Surrogate-model predictions

We ran estimated r2SCAN on the 0 state of Si atom at an interstitial site in ZrO2 (tetragonal) and found that its activation energy for migration is 1.42 eV.
When Sb on the Zn site paired with a Zn vacancy with charge +1 in ZnTe (F-43m) (zinc-blende) is calculated with ML-r2SCAN, the kinetic barrier to long-range diffusion is 1.66 eV.
We ran ML-predicted HSE06 on the Zn_Si–V_Si complex, q = -3 in 4H-SiC and found that its migration barrier is 3.31 eV.
We ran estimated r2SCAN meta-GGA on vacancy-assisted diffusion of substitutional vanadium on carbon sites in diamond-cubic carbon (2- charge state) and found that its migration barrier is 6.8 eV.
We ran ML-predicted r2SCAN on mobile interstitial Bi with charge +1 in Si2N2O (orthorhombic) and found that its energy barrier for diffusion (excluding formation) is 0.93 eV.
We ran ML-predicted r2SCAN on C on Te moving with a neighbouring V_Te [-2] in zinc-blende CdTe and found that its long-range migration barrier is 1.89 eV.
When Pt atom at an interstitial site carrying total charge +2 in BN (zinc-blende) is calculated with estimated r2SCAN, the migration energy is 2.2 eV.
We ran ML-r2SCAN on N_int with charge -3 in MgO (Fm-3m) (rock-salt) and found that its kinetic barrier to long-range diffusion is 2.1 eV.